Estimates for ideal, clean interfaces

Q: What does ML-r2SCAN+rVV10 give for Sn(100) on BN(110) (zinc blende structure) (remark: this method failed its lab check)?
A: The work of separation W_sep is 0.54 J/m^2.

Task: estimate the ML-r2SCAN+rVV10 result for Fm-3m Rh2P(111) grown on P42/mnm IrO2(101).
Answer: work of separation W_sep 2.18 J/m^2

Task: estimate the ML-r2SCAN+rVV10 result for P6/mmm YCu5(10-10) grown on Fm-3m TbAs(100).
Answer: work of separation W_sep 2.01 J/m^2

Q: What does ML-r2SCAN+rVV10 give for Fd-3m ZrW2(111) grown on Pm-3m YMg(110)?
A: The work of separation W_sep is 3.48 J/m^2.